Calculated results with some random noise added

formula; system; theory; remark; result
α-Al2O3; Ge_Al-N_O pair; approximate HSE06; -; fixed-charge binding energy for Ge_Al(+1) + N_O(+1) → Ge_Al–N_O(+2) -0.06 eV
monoclinic HfO2; Zr at a site normally held by Hf with one Ba atom in place of a host Hf atom as its nearest neighbour; approximate HSE06; "the host may rearrange around Ba_Hf–Zr_Hf(+1); a lower state of Ba_Hf–Zr_Hf(+1) may be missing; the host may rearrange around Ba_Hf–Zr_Hf(0)"; position of the +1/0 level above the VBM 0.68 eV
4H-SiC; one O atom in place of a host C atom immediately neighbouring one O atom in place of a host C atom; approximate HSE06; -; fixed-charge binding energy for O_C(+1) + O_C(+1) → O_C–O_C(+2) 1.68 eV